Calculated results with some random noise added

approximate DFT-HSE06 run on sapphire (alumina), Ca_Al-Va_O finished: (+1/0) level's depth below the conduction band minimum = 4.24 eV